Rough figures, taken from calculations and perturbed at random

When the Zr(Hf)–F(i) center in baddeleyite-type HfO2 is calculated with approximate HSE (remark: the host may rearrange around Zr_Hf–F_i(0); Zr_Hf–F_i can rearrange into a lower defect; the host may rearrange around F_i(0); F_i can rearrange into a lower defect), the pair binding energy (energy released on pairing) for neutral pair from neutral constituents is 0.16 eV.
When Sr on Hf's site next to a vacancy of O in HfZrO4 (Pc) (an ordered alloy) is calculated with approximate HSE, the pair binding energy (energy released on pairing) for (Sr(Hf)-V(O))^{0} formed from Sr(Hf)^{2-} + V(O)^{2+} is 1.62 eV.
When the Ca(Zr)–Ca(Zr) center in monoclinic ZrO2 is calculated with approximate HSE (remark: the host may rearrange around Ca_Zr–Ca_Zr(0); the host may rearrange around Ca_Zr(0)), the pair binding energy (energy released on pairing) for (Ca(Zr)-Ca(Zr))^{0} formed from Ca(Zr)^{0} + Ca(Zr)^{0} is 0.11 eV.
When migration of the phosphorus interstitial in hexagonal BN (q=+1, unpaired electrons: 2) is calculated with approximate HSE, the migration barrier in the (0 0 1) plane is 0.34 eV.
We ran approximate HSE on Cl on C's site next to interstitial F in 4H-SiC (P63mc) and found that its pair binding energy (energy released on pairing) for (Cl(C)-F(i))^{2+} formed from Cl(C)^{3+} + F(i)^{-} is 2.45 eV.
When the Y(La)–Zr(La) center in A-La2O3 is calculated with approximate HSE (remark: a level of Zr_La(0) may be missing), the pair binding energy (energy released on pairing) for neutral pair from neutral constituents is -0.22 eV.
When the Hf(Ga)–V(Ga) center in beta-Ga2O3 is calculated with approximate HSE (remark: the host may rearrange around Hf_Ga–v_Ga(+1); Hf_Ga–v_Ga can rearrange into a lower defect; v_Ga can rearrange into a lower defect), the pair binding energy (energy released on pairing) for (Hf(Ga)-V(Ga))^{+} formed from Hf(Ga)^{+} + V(Ga)^{0} is -0.3 eV.
When the Li(Ga)–P(N) center in GaN is calculated with approximate HSE (remark: Li_Ga–P_N(+4) can rearrange into a lower defect; Li_Ga–P_N(+4) has rearranged away from the named sites; Li_Ga–P_N can rearrange into a lower defect), the pair binding energy (energy released on pairing) for Fermi energy at the valence band edge is 4.21 eV.
We ran approximate HSE on the N(O)–V(Zn) center in ZnO (remark: N_O–v_Zn(+3) can rearrange into a lower defect; N_O–v_Zn can rearrange into a lower defect; the host may rearrange around N_O(+3)) and found that its pair binding energy (energy released on pairing) for (N(O)-V(Zn))^{3+} formed from N(O)^{3+} + V(Zn)^{0} is 5.52 eV.
We ran approximate HSE on the Hf(Al)–N(O) center in corundum (Al2O3) and found that its pair binding energy (energy released on pairing) for (Hf(Al)-N(O))^{-} formed from Hf(Al)^{0} + N(O)^{-} is 0.24 eV.
When the O(As)–H(i) center in GaAs is calculated with approximate HSE, the (2+/0) charge transition level above the VBM is 0.56 eV.
When the Si(In)–V(O) center in bixbyite In2O3 (Ia-3) is calculated with approximate HSE, the pair binding energy (energy released on pairing) for (Si(In)-V(O))^{3+} formed from Si(In)^{+} + V(O)^{2+} is 0.78 eV.